Values estimated by a neural network for possibly hypothetical materials

Ga2ScLa [P31m] / ML-r²SCAN / upper limit of the phonon spectrum: 224 cm^-1
SrN2O6 [C2/m] / ML-r²SCAN / upper limit of the phonon spectrum: 1593 cm^-1
CeCoC6N6 [P63/mmc] / ML-r²SCAN / upper limit of the phonon spectrum: 2324 cm^-1
Mo9S11 [P63/m] / ML-r²SCAN / upper limit of the phonon spectrum: 412 cm^-1
V5Si4 [P41212] / ML-r²SCAN / upper limit of the phonon spectrum: 491 cm^-1
MgRaBaF6 [P-1] / ML-r²SCAN / upper limit of the phonon spectrum: 520 cm^-1
In4BaO7 [C2/c] / ML-r²SCAN / upper limit of the phonon spectrum: 708 cm^-1
Ni5O6 [P21/c] / ML-r2SCAN+rVV10 / upper limit of the phonon spectrum: 624 cm^-1
AlScTeO6 [P-31c] / ML-r²SCAN / upper limit of the phonon spectrum: 805 cm^-1
MgCaP2O7 [P-1] / ML-r²SCAN / upper limit of the phonon spectrum: 1252 cm^-1
HfGa2Cl6 [P-31m] / ML-r2SCAN+rVV10 / upper limit of the phonon spectrum: 315 cm^-1
Sn2Ag4Be2SrSe3S8 [Pmn21] / ML-r²SCAN / upper limit of the phonon spectrum: 566 cm^-1